Machine-learning estimates for possibly hypothetical materials

Compound  Symmetry  Theory  r²SCAN energy gap with spin-orbit interaction [eV]
RbAgHfTe3  P1  ML-r2SCAN + SOC  0.37